La2PdN (010) surface (Cmcm, orthorhombic) by ML-RPBE → DFT-RPBE adsorption energy E_ads of S -2.44 eV
Zr2TiAl (Fm-3m), (110) surface by ML-r2SCAN meta-GGA → r²SCAN adsorption energy of Cl -2.93 eV
SrBeO2 (102) surface (I-42d, tetragonal) by an ML model of the study of adsorption in HSE06 (starting from r2SCAN's structures) → adsorption energy E_ads of H at the HSE06 level 0.80 eV
Na15Sn4 (001) surface (P-1, triclinic) by ML-r2SCAN meta-GGA → OH adsorption energy (r2SCAN) -1.49 eV
TaMo (100) surface (Cmmm, orthorhombic) by ML-RPBE → DFT-RPBE adsorption energy E_ads of H -0.77 eV
Ca2La2O5 (10-1) surface (P2_1/m, monoclinic) by ML-RPBE → COOH adsorption energy using the revised PBE functional of Hammer, Hansen and Nørskov 0.20 eV
Pr2CuO4 (100) surface (Cmce, orthorhombic) by ML-RPBE → DFT-RPBE adsorption energy E_ads of S 0.09 eV
ScTiSn (001) surface (P4/nmm, tetragonal) by ML-RPBE → CO adsorption energy using the revised PBE functional of Hammer, Hansen and Nørskov -0.70 eV
Hf6Zr9Co2As12N (P-1), (11-2) surface by ML-RPBE → DFT-RPBE adsorption energy E_ads of O -1.87 eV
LiCoHf (10-12) surface (P6_3/mmc, hexagonal) by an ML model of the study of adsorption in HSE06 (starting from r2SCAN's structures) → adsorption energy E_ads of H at the HSE06 level -0.94 eV
TiZr3C4 (100) surface (Pm-3m, cubic) by ML-RPBE → DFT-RPBE adsorption energy E_ads of H -0.55 eV
Ta5GaB2 (100) surface (I4/mcm, tetragonal) by an ML model of the study of adsorption in HSE06 (starting from r2SCAN's structures) → CO adsorption energy (HSE06) -3.08 eV